Surrogate-model predictions

- La(001)/BeAl2O4(101) (olivine structure) stack: estimated r2SCAN+rVV10 (remark: this method failed a lab check: a work of adhesion's change between two substrates) work of separation 1.78 J/m²
- α-Li2O(111) on a rhombohedral GeSb2Te4(0001) substrate: estimated r2SCAN+rVV10 work of separation 0.31 J/m²
- P42/n Zr3Si(100) on Fm-3m NaCl(100): estimated r2SCAN+rVV10 (remark: this method failed a lab check: work of separation) work of separation 0.83 J/m²
- tetragonal Ti5Se4(110) on a sillenite-type Bi12GeO20(110) substrate: estimated r2SCAN+rVV10 (remark: this method failed a lab check: work of separation) work of separation 1.24 J/m²
- Fm-3m Au(111) on R-3m AgScO2(0001): estimated r2SCAN+rVV10 (remark: this method failed a lab check: work of separation) work of separation 1.62 J/m²
- Fm-3m BaO(100) on I4/mmm Bi2O2Te(101): estimated r2SCAN+rVV10 work of separation 0.81 J/m²
- orthorhombic Pd7Se4(110) on an orthorhombic PdSi(111) substrate: estimated r2SCAN+rVV10 work of separation 2.72 J/m²
- rhombohedral LaSb5O12(10-14) on a tetragonal SrMoO4(101) substrate: estimated r2SCAN+rVV10 work of separation 0.53 J/m²
- MAX-phase Ti2GaN(0001) on a monoclinic ZrTe3(10-1) substrate: estimated r2SCAN+rVV10 work of separation 2.99 J/m²
- monoclinic Ga4GeO8(20-1) on a rhombohedral Sb2Te3(0001) substrate: estimated r2SCAN+rVV10 work of separation 0.32 J/m²
- B2 PrCd(110) on a C49 ZrSi2(021) substrate: estimated r2SCAN+rVV10 work of separation 2.33 J/m²
- monoclinic BaBiO3(10-1) on a monoclinic YTaO4(010) substrate: estimated r2SCAN+rVV10 work of separation 1 J/m²
- fcc Cu(110) on a tetragonal Co2B(211) substrate: estimated r2SCAN+rVV10 work of separation 3.48 J/m²
- Pm-3m Ti3InN(111) on R-3m MgAl2Se4(0001): estimated r2SCAN+rVV10 (remark: this method failed a lab check: work of separation) work of separation 0.9 J/m²
- rhombohedral perovskite LaCuO3(01-12) on a tetragonal AlInP2(100) [zincblende (110)] substrate: estimated r2SCAN+rVV10 (remark: this method failed a lab check: work of separation) work of separation 3.7 J/m²
- cubic Ir(100) on a TiO2(112) (I41/amd) substrate: estimated r2SCAN+rVV10 (remark: this method failed a lab check: work of separation) work of separation 1.73 J/m²
- P63/mmc InSe(0001) on Pnma SrY2O4(001): estimated r2SCAN+rVV10 work of separation 0.43 J/m²
- β-TeO3(01-12) on a cubic PbTiO3(100) substrate: estimated r2SCAN+rVV10 work of separation 1.18 J/m²
- tetragonal ZrSiS(001) on a tetragonal ThOS(001) substrate: estimated r2SCAN+rVV10 (remark: this method failed a lab check: work of separation) work of separation 0.32 J/m²
- TiAl(101) on MoSi2(001) (molybdenum disilicide structure): estimated r2SCAN+rVV10 (remark: this method has passed no lab check, and failed one on pairs that react) work of separation 3.54 J/m²
- tetragonal TaO2(110) on a chalcopyrite CuInTe2(110) substrate: estimated r2SCAN+rVV10 (remark: this method failed a lab check: work of separation) work of separation 0.77 J/m²
- Imm2 Cu2SnTe3(101) on Fm-3m Cs2PbCl6(111): estimated r2SCAN+rVV10 (remark: this method failed a lab check: work of separation) work of separation 0.8 J/m²
- cubic Fe4N(110) on a zircon-type HfSiO4(101) substrate: estimated r2SCAN+rVV10 (remark: this method failed a lab check: work of separation) work of separation 2.27 J/m²
- marcasite-type OsSb2(010) on a trigonal CaI2(0001) substrate: estimated r2SCAN+rVV10 work of separation 0.2 J/m²